compound	symmetry	theory	hole DOS effective mass [m0]
KAg2PO4	I-42m	ML-DFT (r2SCAN)	1.70
C₁₀H₂₁NO₇Cd	P-1, #2	ML-r²SCAN+rVV10	10.6